Machine-learning estimates for known or invented materials

Calculations on the orthorhombic InOF (011)/tetragonal La₂O₂Te (103) interface with ML-r2SCAN+rVV10 with HSE06 band edges yield a VBM of InOF relative to La₂O₂Te of -3.05 eV.